Estimates from a network trained on simulations for real and hypothetical materials

compound  symmetry  method  intrinsic resistivity at 300 K [μΩ-cm]
CuZn2  Fd-3m  ML-r2SCAN meta-GGA  6.2
Au4Ga3Sb3  P3m1  ML-r2SCAN meta-GGA  37.6
NiCuAu2  P4/mmm  ML-r2SCAN meta-GGA  5.2
V8Ru  R-3  ML-GGA-PBEsol  21.9
MgNiSn  F-43m  ML-r2SCAN meta-GGA  7.0
Ca2Mg  I4/mmm  ML-r2SCAN meta-GGA  11.7
Sr7PdPb2Au9  P6_3/mmc  ML-GGA-PBEsol  53
Li4RhH4  I4/m  ML-r2SCAN meta-GGA  14.7